# Surrogate-model predictions for real and hypothetical materials (not simulated directly)

| Crystal | Space group | System | Method | Surface energy [J/m²] |
|---|---|---|---|---|
| Ag13 Pd2(001) | P-1 | - | ML-r2SCAN | 1.0 |
| Pt3 Sn1(110) | Pm-3m | - | ML-r²SCAN+rVV10 | 1.9 |
| PrCo2B2 | I4/mmm | (211) surface | ML-r2SCAN | 2.1 |
| I1 P1 Pt3 Sn2(010) | Fdd2 | - | ML-r2SCAN | 0.3 |
| Lu1 Mg1 Pd1(30-32) | P-62m | - | ML-r2SCAN | 1.2 |
| Ca2 O4 Ti1(211) | Imma | - | ML-r2SCAN | 1.0 |
| Ba1 Ni3 Sr1(10-12) | P3m1 | - | ML-r2SCAN | 0.6 |
| SiOsSb3 | Pbcm | (100) surface | ML-r2SCAN | 0.9 |
| Sr7HfGe2N8 | P2221 | (101) surface | ML-r²SCAN+rVV10 | 1.0 |
| N1 Ti1 Zr1(111) | F-43m | - | ML-r2SCAN | 2.0 |
| Nb1 Pd4 Y1(11-22) | P63mc | - | ML-r2SCAN | 1.7 |
| Co1 In2 Pd1(130) | Cmcm | - | ML-r2SCAN | 1.0 |
| Hf1 Zn3(101) | P42/n | - | ML-r2SCAN | 1.5 |
| Nb4Ge3 | P2/m | (10-1) surface | ML-r2SCAN | 1.7 |
| BaUS3 | Pnma | (100) surface | ML-r2SCAN | 0.6 |
| Rh6 Sc5 Zr1(100) | Cmmm | - | ML-PBEsol | 1.7 |
| Ni2 Pt3(310) | I4/mmm | - | ML-r2SCAN | 1.9 |
| Ba15 F24 Mn1 O4(010) | Cm | - | ML-r2SCAN | 0.4 |
| Br1 Dy1 I3 In1(11-1) | P21/c | - | ML-r²SCAN+rVV10 | 0.2 |
| Lu2 O4 Zn1(012) | Fddd | - | ML-r2SCAN | 1.2 |
| ReRu2Zn | Cmcm | (001) surface | ML-r2SCAN | 2.3 |
| Br1 Cl4 La1(110) | C2/c | - | ML-r²SCAN+D4 | 0.1 |
| Ag1 Al3 Sr1(112) | I4mm | - | ML-r2SCAN | 0.9 |
| SbY2Te3 | P-4m2 | (211) surface | ML-r²SCAN+rVV10 | 0.7 |